Compound, Symmetry, Method, Hole mass [m_e]
Hg₃SeO₁₀W₂, "P2₁, monoclinic", ML-r2SCAN+rVV10, 3.1
FeMoF6, P2/c, ML-r2SCAN+U, 6
HfSr₂Te₄, "Pbam, orthorhombic", ML-r2SCAN+rVV10, 0.5
InY₂Rb₃O₆, "C2/m, monoclinic", ML-DFT (r2SCAN), 4
IrCrLaO₆, "P3̄1c, trigonal", ML-r2SCAN+U, 4
CaH4F2O10·4H2O, C2/c, ML-r2SCAN+rVV10, 23
CrEr₂S₄, "Pca2₁, orthorhombic", ML-DFT (r2SCAN), 2.4
Cr₂PbNa₂O₆, "C2/m, monoclinic", ML-r2SCAN+U, 7
C8H7CsS2, P21/c, ML-r2SCAN+rVV10, 7
Rb2ThSnTe4, P2/m, ML-r2SCAN+rVV10, 0.7
ordered LiTa₀.₅Nb₀.₅TeO₆, "P3̄m1, trigonal", ML-DFT (r2SCAN), 4
C₁₂H₁₄HgBr₄N₂, "P2₁/c, monoclinic", ML-r2SCAN+rVV10, 4
Sr₇Sc₃B₃PtO₁₈, "R3̄, rhombohedral", ML-DFT (r2SCAN), 9
Mg₉Se₄O₈, "Pbam, orthorhombic", ML-DFT (r2SCAN), 1.1
MgNi₂Fr₂S₄, "P6̄m2, hexagonal", ML-r2SCAN+rVV10, 3.2
C₁₂H₁₁N₂O₈Se, "P2₁/m, monoclinic", ML-r2SCAN+rVV10, 8
AlFeBaO₄, "Imma, orthorhombic", ML-r2SCAN+U, 2.7
Sr₂BN₂Cl, "R3̄m, rhombohedral", ML-DFT (r2SCAN), 6
PdCaPo₂O₆, "Cmmm, orthorhombic", ML-DFT (r2SCAN), 1.6
Mn₂₁Zr₇Sm₃AsS₃₈, "P4₂, tetragonal", ML-r2SCAN+rVV10, 3.2
CoCs₅Sb₂, "R3̄m, rhombohedral", ML-r2SCAN+rVV10, 4
Ag2O3, Fdd2, ML-DFT (r2SCAN), 4
VCs₂Br₄Cl₂, "Fmmm, orthorhombic", ML-r2SCAN+U+rVV10, 2.2
Ag₂KF₄, "C2/c, monoclinic", ML-DFT (r2SCAN), 13
SbI₅Cl₆, "P1̄, triclinic", ML-r2SCAN+rVV10, 3.0
Cd₂SeO₄F₂, "C2/c, monoclinic", ML-DFT (r2SCAN), 2.9
TiCrLaCaO₆, "Cm, monoclinic", ML-DFT (r2SCAN), 6
LaBa₂BSe₅, "I222, orthorhombic", ML-r2SCAN+rVV10, 0.8
RbCsCl₃, "Fm3̄m, cubic", ML-r2SCAN+rVV10, 6
LaCsSiS₄, "P2₁, monoclinic", ML-r2SCAN+rVV10, 1.7
MgDyCsSe₃, "Cmcm, orthorhombic", ML-r2SCAN+rVV10, 0.9
OsKAg₂O₄, "P3̄m1, trigonal", ML-DFT (r2SCAN), 2.7